Surrogate-model predictions

Compound	Functional	Remark	Result
C2/m CoGe(100) on P63/mmc Dy(0001)	estimated r2SCAN+rVV10	-	work of interfacial separation 3.47 J m⁻²
Ag(001)/RhSi(110) (FeSi type) interface	estimated r2SCAN+rVV10	this method has passed no lab check, and failed one on pairs that react	work of separation (WoS) 2.14 J m⁻²
La<sub>4</sub>Ti<sub>3</sub>O<sub>12</sub>(10-14) [R-3] covered by ScPd<sub>3</sub>(100) [Pm-3m]	estimated r2SCAN+rVV10	this method failed a lab check: work of separation	work of interfacial separation 1.64 J m⁻²
ZrNi<sub>3</sub>(10-10) [P6<sub>3</sub>/mmc] covered by YZn(111) [Pm-3m]	estimated r2SCAN+rVV10	-	work of interfacial separation 3.49 J m⁻²